Values estimated by a neural network for materials that may not exist:

At the ML-r2SCAN+rVV10 level, orthorhombic RuP2(101) with a cubic KMgF3(100) overlayer shows an interface dipole potential of -0.5 eV.
According to ML-r2SCAN+rVV10, cubic GaAs(111)A with a monoclinic LaNbO4(010) overlayer, fit 3 has an interface dipole potential of -1.0 eV.
At the ML-r2SCAN+rVV10 level, cubic InP(110) with a cubic YSb(100) overlayer shows an interface dipole potential of -0.5 eV.
According to ML-r2SCAN+rVV10, cubic GaP(111)B with a half-Heusler VFeSb(100) overlayer has an interface dipole potential of -1.2 eV.
At the ML-r2SCAN+rVV10 level, P-6m2 NbN(10-10) on R-3m Ca2NF(0001) shows an interface dipole potential of 1.7 eV.
At the ML-r2SCAN+rVV10 level, c-BN(100) with an orthorhombic BiVO4(010) overlayer shows an interface dipole potential of -0.6 eV.
According to ML-r2SCAN+rVV10, Fm-3m CoSi2(111) on Ia-3d Y3Al5O12(110) has an interface dipole potential of 2.6 eV.
At the ML-r2SCAN+rVV10 level, P3221 SiO2(10-10) on F-43m BeTe(110) shows an interface dipole potential of 1.5 eV.